compound	space group	system	theory	remark	defect formation energy E^f for a mid-gap Fermi level [eV]
WCa₃N₄	Pmn2₁	point defect Ta_W, at the chemical potential limit most favorable to the defect	ML-r2SCAN with HSE06 band edges	further charges may be stable	0.6